This document contains no calculations or measurements, only machine-learned estimates of what each named method would give. Some random noise has been added.

The estimated r2SCAN+rVV10 functional places the relaxed adhesion energy (work per area to split the interface, minimized over which surface keeps the impurity) for an interface holding Mg at a dose of 8.6e14 cm^-2 between RuAl(110) and MoB2(10-14) (rhombohedral MoB2 structure) (remark: this method has passed no lab check, and failed one on pairs that react) at 2.7 J/m².
Q: What is the estimated HSE06 pair stabilization energy (energy saved by combining two neutral defects into a neutral complex) for the nearest-neighbour pair of an interstitial Ta atom and Fe occupying one Ga site in In0.5Ga0.5As, with In and Ga in alternate (001) planes (the real alloy is mostly random)? A: 1.87 eV.
Density functional theory with estimated HSE06 puts the binding energy (separated minus paired, all defects neutral) for an interstitial Fe atom in the first coordination shell of one F atom in place of a host Se atom in bulk 2H-WSe2 at about 0.8 eV.
Here the pair stabilization energy (energy saved by combining two neutral defects into a neutral complex) for an added B atom on top of the layer directly beside an extra Pt atom on the monolayer in monolayer WSe2 is given by estimated HSE06 as about 0.9 eV.
For the Al_Si substitutional defect located at the SiGe(001)/Ni3Si (Cu3Au type) boundary (remark: an idealized interface), estimated r2SCAN gives the best-site segregation energy (interface minus semiconductor interior) as -0.8 eV.
With exchange and correlation described by estimated r2SCAN, the segregation energy for S at an interstitial site located at the SiGe(001)/amorphous Ca0.8Ge0.2O1.2 boundary (remark: an idealized interface; a learned potential made the glass) is -2.58 eV.
Method: estimated HSE06; property: binding energy (cost of moving the two defects far apart, all species neutral); structure: Ba at a site normally held by Ge and one Na atom in an interstitial position side by side in SiGe (F-43m); value: about 1.88 eV.
Estimated r2SCAN+rVV10 predicts the work of adhesion (energy per area to part the interface into relaxed surfaces, leaving the impurity where the energy is lower) for Nb(110) on Si-ended La2SiO5(010) (X1 oxyorthosilicate structure) with 1 ML of P trapped beneath the film (remark: this method failed a lab check: a work of adhesion's change between two substrates) to be about 0.4 J/m².
Property: neutral-pair binding energy; system: the first-neighbour pair formed by Mg at a site normally held by Ti and Br at a site normally held by O in rutile TiO2; estimated HSE06 value: 3.8 eV.
For Co2Si-type Ni2Si(210) coated with Sn(100), with H impurities at 1.3e15 cm⁻² at the boundary (remark: this method has passed no lab check, and failed one on pairs that react), the estimated r2SCAN+rVV10 relaxed work of separation (impurity left on the energetically preferred surface) is 0.7 J/m2.
